Machine-learning estimates:

When a native fluorine interstitial (F_i) in Ba2Cd3F10 (barium cadmium fluoride) (space group C2/m) is calculated with ML-r2SCAN with HSE06 band edges (remark: further charges may be stable), the (0/1+) defect level above the top of the valence band is 0.81 eV. When a native sulfur interstitial (S_i) in CsAgS3 (cesium silver sulfide) (space group Immm) is calculated with ML-r2SCAN with HSE06 band edges (remark: further charges may be stable), the (0/1+) defect level above the top of the valence band is 0.21 eV. We ran ML-DD-RSH-CAM on a missing selenium atom (v_Se) in Br7 Nb3 Se1 (space group P3m1) (remark: further charges may be stable) and found that its (0/1+) defect level above the top of the valence band is 0.73 eV. We ran ML-HSE06 on Co on Zn's site in Zn2AcO2N (space group Cmc21) (remark: further charges may be stable) and found that its (0/1+) defect level above the top of the valence band is 0.95 eV. We ran ML-r2SCAN with HSE06 band edges on a native nitrogen interstitial (N_i) in Cs2 N2 Te1 (space group R-3m) (remark: further charges may be stable) and found that its (0/1+) defect level above the top of the valence band is 0.65 eV. When the hydrogen interstitial (H_i) in CdS (cadmium sulfide) (space group Fm-3m) is calculated with ML-r2SCAN with HSE06 band edges (remark: further charges may be stable), the (0/1+) defect level above the top of the valence band is 1.23 eV. When a strontium-for-silver substitution (Sr_Ag) in CaAgSb (calcium silver antimonide) (space group Pnma) is calculated with ML-HSE06 (remark: further charges may be stable), the (0/1+) defect level above the top of the valence band is 0.34 eV. We ran ML-HSE06 on the hydrogen interstitial (H_i) in B3 Gd1 O6 (space group C2/m) (remark: further charges may be stable) and found that its (0/1+) defect level above the top of the valence band is 3.83 eV. We ran ML-DD-RSH-CAM on a nickel-for-calcium substitution (Ni_Ca) in ordered Sr0.5Ca0.5Se (space group P4/nmm) (remark: further charges may be stable) and found that its (0/1+) defect level above the top of the valence band is 0.48 eV. We ran ML-r2SCAN+rVV10 with HSE06 band edges on a tantalum-for-hafnium substitution (Ta_Hf) in HfSe2 (hafnium selenide) (space group P-3m1) (remark: further charges may be stable) and found that its (0/1+) defect level above the top of the valence band is 0.75 eV. When sulfur on the neodymium site (S_Nd) in Br1 N3 Nd6 S4 (space group Pnma) is calculated with ML-r2SCAN with HSE06 band edges (remark: further charges may be stable; 4f levels left out), the (0/1+) defect level above the top of the valence band is 0.96 eV. We ran ML-r2SCAN with HSE06 band edges on Al on Zn's site in MgZnO2 (space group P3m1) (remark: further charges may be stable) and found that its (0/1+) defect level above the top of the valence band is 3.46 eV.